Machine-learning estimates, not calculations

compound, symmetry, system, method, remark, position of the +5/+3 level above the VBM [eV]
HfO2, Pca21, La on Hf's site next to Si on O's site, ML-HSE06, shallow levels aren't counted, 2.53